Crystal & Functional & Remark & Work per unit area to separate the interface into two free surfaces [J m⁻²] \\
\hline
C2/c Cu6Sn5(001)/Fm-3m SrF2(111) interface & ML-r2SCAN+rVV10 & this method failed a lab check & 0.42 \\
Pm-3m MgAg(100)/Fd-3m La2Zr2O7(110) interface & ML-r2SCAN+rVV10 & this method failed a lab check & 0.77 \\